Values estimated by a neural network for materials that may not exist

- (001) O4SeZr surface (P4_2/nmc, no. 137): ML-DFT (r2SCAN) tensile surface stress τ averaged over in-plane directions 1.47 N/m
- V9Pt11 (I4/m), (100) surface: ML-DFT (r2SCAN) tensile surface stress τ averaged over in-plane directions 1.72 N/m
- (100) HfMoSe4 surface (I4_1md, no. 109): ML-DFT (r2SCAN) tensile surface stress τ averaged over in-plane directions 0.63 N/m
- BiIn3Se2 (I4/mmm), (001) surface: ML-r2SCAN+rVV10 tensile surface stress τ averaged over in-plane directions 0.90 N/m
- (0001) Al4LaSi3 surface (P-6m2, no. 187): ML-DFT (r2SCAN) tensile surface stress τ averaged over in-plane directions 0.94 N/m
- (001) AgCrNi6 surface (P4/mmm, no. 123): ML-DFT (r2SCAN) tensile surface stress τ averaged over in-plane directions 2.11 N/m
- Y4OsTe (Pnma), (011) surface: ML-r2SCAN+rVV10 tensile surface stress τ averaged over in-plane directions 0.51 N/m
- SrNi2Zr2 (Cmcm), (001) surface: ML-DFT (r2SCAN) tensile surface stress τ averaged over in-plane directions 0.55 N/m
- ZnCuRhO4 (Imma), (011) surface: ML-DFT (r2SCAN) tensile surface stress τ averaged over in-plane directions -1.12 N/m
- (0001) iron(III) phosphite surface (P6_3/m, no. 176): ML-r2SCAN+U tensile surface stress τ averaged over in-plane directions 0.06 N/m
- (110) F5Fr2Mo surface (P4/mmm, no. 123): ML-r2SCAN+U tensile surface stress τ averaged over in-plane directions 0.11 N/m
- BaAcTlO4 (P212121), (011) surface: ML-DFT (r2SCAN) tensile surface stress τ averaged over in-plane directions 0.18 N/m